Surrogate-model predictions for known or invented materials.

According to ML-r²SCAN, the (1 1 2) facet of PtBa6Co (P4/mmm, #123) has a workfunction of 2.32 eV.

At the ML-r²SCAN level, Cr20KS32 (C2/m, #12) shows a bulk elastic modulus of 48.4 GPa.

At the ML-r²SCAN+rVV10 level, the (0 1 1) facet of SnAl2OCl6 (P21/c, #14) (from the bulk band edges) shows an ionisation energy of 7.57 eV.

At the ML-r²SCAN level, ZnRu3La2 (P21/c, #14) shows a formation enthalpy of -0.23 eV atom⁻¹.

At the ML-r²SCAN level, Co2CaSbN (Cmcm, #63) shows a free-carrier plasma frequency of 1.98 eV.

According to ML-r²SCAN+rVV10, amorphous Sr-B-Al-Zr-O-N (cation ratio Sr:B:Al:Zr = 40:28:21:11, N/(N+O) = 0.3) (remark: a learned potential made the glass) has a density (d) of 3.81 g cm⁻³.

At the ML-r²SCAN and r²SCAN+rVV10 level, In2TeS4 (I4/m, #87) shows a static k value of 17.3.

According to ML-r²SCAN+rVV10, SrCaPbSe3 (I4mm) has a bulk elastic modulus of 48.9 GPa.

According to ML-r²SCAN+D4, ordered BiSbTe1.5Se1.5 (R3m, #160) has a bulk elastic modulus of 29.7 GPa.

According to ML-r²SCAN, BaAlPaO5 (C2/c) has an electron effective mass m* of 38 mₑ.

According to ML-PBEsol, Ag6Cu8Nb6Rb3O28 (R3, #146) has a shear elastic modulus of 42.1 GPa.

According to ML-r²SCAN, LiHSeO4 (P312, #149) has an electron effective mass m* of 0.65 mₑ.

At the ML-r²SCAN level, the (0 1 2) facet of Ni3WSi4 (P21/m, #11) shows a workfunction of 4.73 eV.

At the ML-r²SCAN level, the (1 0 1) facet of GaZn3Mg (P21/m, #11) shows a surface energy of 0.76 J/m2.

At the ML-r²SCAN level, WSnIn2Cr2Mg2 (P3m1, #156) shows a free-carrier plasma frequency of 2.92 eV.

According to ML-r²SCAN with HSE06 band edges, a Se vacancy (VSe) in ordered PbZr0.8Ti0.2Se3 (I4122, #98) (under the most favorable growth conditions for the defect) (remark: further charges may be stable) has a formation energy (EF = Eg/2) of 0.73 eV.